Please note that all values here are machine-learned estimates of the indicated method's results, not actual calculations or measurements. Some random noise has been added.

For reference, the estimated r²SCAN film-substrate work of separation (including relaxation, with the impurity remaining on the surface where it is more stable) for the Sn(100)/GaN(10-10) (wurtzite structure) stack with S at an areal density of 4.3 nm^-2 between the layers (remark: not checked against measurements) is 1.2 J/m2.
The estimated r²SCAN functional places the work of separation (relaxed separated slabs minus the joined interface, per unit area, with the impurity on its preferred side) for Hf-terminated HfB2(0001) (aluminium diboride structure) covered first with N impurities at 1.2e15 cm⁻² and then with K(110) (remark: not checked against measurements) at 1.3 J/m2.
Method: estimated r²SCAN+rVV10; property: interfacial work of separation; structure: an interface holding a sheet density of 8.4e14 Zr atoms per cm² between Zr(0001) and Hf-terminated HfB2(0001) (aluminium diboride structure) (remark: this method has passed no lab check, and failed one on pairs that react); value: 3.70 J/m2.
In estimated r²SCAN+rVV10, the impurity-modified work of separation associated with Sc(0001) on VB(101) (CrB structure) with 4.4 atoms/nm² of Mn trapped beneath the film (remark: this method has passed no lab check, and failed one on pairs that react) is 4.34 J/m2.
The estimated r²SCAN+rVV10 number for the relaxed interfacial work of separation of a film of Ta(110) on GaN(10-10) (wurtzite structure) with 9.9 O atoms per square nanometre at the interface (remark: this method failed its lab check) is 1.5 J/m2.
The short answer is that the estimated r²SCAN relaxed work of separation for TiO2(110) (rutile structure) coated with Zn(0001), with Cr impurities at 1.0e15 cm⁻² at the boundary (remark: not checked against measurements) is about 1.93 J/m2.
Modelling the Ta(110)/Sc2O3(110) (bixbyite structure) stack with B at 4.4 atoms per nm² between the layers (remark: this method failed a lab check: a work of adhesion's change between two substrates) with estimated r²SCAN+rVV10, one finds that the work of separation is 1.88 J/m2.
The estimated r²SCAN+rVV10 prediction for the relaxed work of separation (impurity left on the energetically preferred surface) of TiN(001) in contact with HfC(001) (rock salt structure) across an interface containing a sheet density of 7.0e14 N atoms per cm² (remark: this method has passed no lab check, and failed one on pairs that react) is about 2.6 J/m2.
The estimated r²SCAN result for the work of adhesion (energy per area to part the interface into relaxed surfaces, leaving the impurity where the energy is lower) of an interface holding 6.6e14 atoms/cm² of H between K(110) and MoC(10-11) (tungsten carbide structure) (remark: not checked against measurements) is 0.9 J/m2.
For the relaxed work of separation (impurity left on the energetically preferred surface) of CuPd(110) on In2O3(110) (bixbyite structure) with Cr at a coverage of 1/3 ML trapped beneath the film (remark: this method failed a lab check: a work of adhesion's change between two substrates), estimated r²SCAN+rVV10 yields about 2.8 J/m2.
Checked the estimated r²SCAN+rVV10 interfacial work of separation for the Pb(111)/AlF3(01-12) (rhombohedral trifluoride structure) junction incorporating 1/3 ML of Ti (remark: this method failed a lab check: a work of adhesion's change between two substrates) and got 0.4 J/m2.
Estimated r²SCAN predicts the relaxed work of separation (cost per unit area of detaching the film, with the impurity on the more favourable face) for the interface between Bi(0001) and ZnO(10-10) (wurtzite structure) containing 4.5e14 F atoms per square centimetre (remark: not checked against measurements) to be about 0.6 J/m2.
The short answer is that the estimated r²SCAN+rVV10 relaxed separation work (lower of the values for leaving the impurity on the film or on the substrate) for Cr(110)/NbN(110) (rock salt structure) with H at a dose of 3.1e14 cm^-2 between film and substrate (remark: this method has passed no lab check, and failed one on pairs that react) is 3.5 J/m2.
